Estimated by a model fitted to DFT

Crystal	Functional	Work of separation W_sep [J m-2]
MnPS3(001) covered by K3Sb(0001)	ML-predicted r²SCAN+rVV10	0.47
Cu2SnTe3(010) covered by NbSi2(0001)	ML-predicted r²SCAN+rVV10	1.54